Predictions of a model fitted to DFT for known or invented materials:

ML-r²SCAN+rVV10 with HSE06 band edges predicts that the ZrN(100)/LuTaO4(010) interface (remark: this method failed a lab check) has an electron barrier of 0.6 eV. ML-r²SCAN+rVV10 with HSE06 band edges predicts that the β-W(110)/GdGaO3(100) interface (remark: this method failed a lab check; 4f levels left out) has an electron barrier of 1.9 eV.